Learned estimates of DFT results for known or invented materials:

| Compound | Symmetry | Theory | Remark | Result |
|---|---|---|---|---|
| Fm-3m Au(111) on Pnma SrHfO3(010) | - | ML-r²SCAN+rVV10 with HSE06 band edges | this method failed a lab check | n-SBH 3.1 eV |
| ScTa5MoC5 | P4 | ML-r2SCAN | - | modulus of elasticity in shear 176 GPa |